Surrogate-model predictions

crystal, space group, case, method, remark, result
m-HfO2, -, Ag_Hf-Ca_Hf complex, estimated DFT-HSE06, shallow levels aren't counted, (3-/2-) charge transition level above the VBM 1.64 eV
4H-SiC, P63mc, O on Si's site next to interstitial Cr, ML-estimated DFT-HSE06, -, "association energy (neutral defects, > 0 is attractive) 2.71 eV"
low quartz (SiO2), -, Nb_Si-Na_i complex, ML-DFT-HSE06, -, "association energy (Nb_Si^{+} + Na_i^{+} -> (Nb_Si-Na_i)^{2+}, > 0 is attractive) -0.86 eV"